Neural-network predictions (not calculations).

GaAs0.9375P0.0625/In0.3125Ga0.6875As on Si0.25Ge0.75(001)
functional: ML-HSE06 + SOC
remark: this method failed a lab check
conduction-band edge of the second layer above that of the first layer: -0.34 eV